Properties predicted by machine learning for known or invented materials

LiBa₄C₄N₈F in No. 104 by ML-r2SCAN => vibrational Helmholtz energy A_vib at 600 K -49 meV per atom
Mg2AlO3 in P-3m1 by ML-r²SCAN+U => stiffness matrix element C12 93 GPa
AgIr(PO4)2 in P-1 by ML-r2SCAN => stiffness matrix element C66 36.3 GPa
Sc₆Te₂S in No. 12 by ML-r2SCAN => R(450 nm) 38.9 %
In₀.₅Al₀.₁₂₅Ga₀.₃₇₅As–In₀.₂₅Ga₀.₇₅As₀.₂₅Sb₀.₇₅ heterointerface on InP(001) by ML-HSE06 + spin-orbit coupling => predicted Eg(first layer) 0.82 eV
NiMnO3 in R3c by ML-r²SCAN+U => splitting between the lowest CB and the next like-spin CB 0.16 eV
scandium monoselenide in No. 225 by ML-r2SCAN => average sound velocity 3.21 km s⁻¹
Nb₄Ru₂CaAu in No. 166 by ML-r2SCAN (remark: probably metallic, and in good metals electrons carry most of the heat) => lower limit of lattice thermal conductivity 0.729 W m⁻¹ K⁻¹